Estimates, from a fitted model

For each compound: ML-estimated characteristic Debye temperature [K]; ML-estimated formation enthalpy [eV/atom]; ML-estimated highest phonon frequency [cm-1]; ML-estimated thermal conductivity [W/(cm K)]
Sr2FeCoO4.712Pt1.178 | 317, -2.0, 630, 0.026
Na<sub>10</sub>SrIn<sub>4</sub>S<sub>12</sub> | 256, -1.2, 352, 0.012
NdPt<sub>3</sub>P | 223, -1.0, 340, 0.11
LaAl5Rh | 438, -0.64, 360, 0.35
Na3Fe2O4 | 426, -1.7, 649, 0.048
Sb<sub>0.7</sub>P<sub>0.3</sub> | 223, -0.01, 267, 0.073
CsMn<sub>2</sub>As<sub>2</sub> | 209, -0.53, 256, 0.019
As0.2P0.8 | 290, -0.04, 473, 0.11
Ni<sub>2</sub>Ba<sub>3</sub>As<sub>2</sub>O<sub>2</sub> | 240, -1.6, 443, 0.031
As<sub>2</sub>Ir<sub>4</sub>Se<sub>9</sub> | 249, -0.41, 273, 0.027
BaBiPd | 160, -0.9, 160, 0.09
Cs2GdBr6 | 121, -2.1, 185, 0.0056
InNi3C | 324, -0.10, 636, 0.16
Ni4P6Rh7 | 367, -0.68, 439, 0.12
Pd<sub>0.53</sub>Rh<sub>0.47</sub> | 382, 0.03, 212, 1.0
Pb<sub>1.74</sub>Bi<sub>0.26</sub>Pd | 157, -0.27, 145, 0.14
SrNiGe3 | 321, -0.48, 236, 0.29
Rh0.45Pd0.55 | 379, 0.03, 221, 0.9
TbPtAs | 241, -1.3, 188, 0.09
AsGeTe<sub>3</sub> | 182, -0.09, 292, 0.008
LaPO | 342, -2.6, 525, 0.030
SrBi<sub>2</sub>Ru<sub>2</sub> | 176, -0.20, 219, 0.11
LaPtMg<sub>3</sub> | 234, -0.59, 276, 0.15
TaRuGe | 278, -0.46, 290, 0.050